These calculated values have been blurred a little, so none is exact

[approximate HSE06] 4H-carborundum [P6₃mc, No. 186], Be_Si-B_Si pair: acceptor ionization energy (0/1-) = -0.01 eV
[approximate HSE06] alpha-aluminum(III) oxide, V_Al-C_Al pair (remark: C_Al–v_Al(-3) may not be converged): transition level ε(2-/3-) measured from the VBM = 6.14 eV
[approximate HSE06] HfZrO4 [Pc], C on O's site next to Ga on Hf's site, an ordered alloy: transition level ε(3+/1+) measured from the VBM = 3.31 eV